# Machine-learning estimates for real and hypothetical materials

Formula & Symmetry & System & Method & Remark & Result \\
\hline
Ti3Pd5/4H-SiC(0001) interface & - & - & ML-r2SCAN with HSE06 band edges & this method failed a lab check & hole injection barrier 1.8 eV \\
Ca2Al3Cu6Ni21O7 & C2/m, #12 & - & ML-DFT (r2SCAN) & - & bulk modulus (K) 159 GPa \\
Cu2TiSnS4 & Fmm2, #42 & at 300 kelvin & ML-DFT (r2SCAN) & - & percentage contribution of four-phonon processes to the scattering of heat-carrying phonons 20 \\
Nb4AuB2S & P-6m2 & - & ML-DFT (r2SCAN) & - & optical reflectivity R at 650 nm 51 % \\
C4H4IRbN2O3 & P2_1/c, #14 & - & ML-r2SCAN+rVV10 & - & ωLO,max at Γ 3407 1/cm \\
Na2RuNb3O11 & Imm2, #44 & - & ML-DFT (r2SCAN) & - & maximum on-site magnetic moment 1.4 μ_B \\
Tl3EuBr5 & P2_12_12_1, #19 & - & ML-r2SCAN+rVV10 shifted to the HSE06 gap & - & Abbe coefficient 19 \\
Hf12H22MnO14 & C2, #5 & - & ML-r2SCAN+rVV10 shifted to the HSE06 gap & - & birefringence at 589 nm 0.06 \\